Estimates, from a fitted model

# ML-estimated C44 [GPa]
Bi₀.₉₇Sb₀.₀₃ [R-3m] is 13.6
Ca₀.₀₈₁Mn₁.₁₇Fe₁.₇₅₅Co₀.₀₆₉Si₃B₁.₉O₁₂ is 60
MoGaTa is 97
Mn₀.₈Ni₁.₂MoO₄ is 51
Rh0.26Pd0.74 is 94
Mg₀.₁Nb₀.₉PbO₃ [Pm-3m] is 57
Li2AgBiCl6 is 9.7
WFeF is 66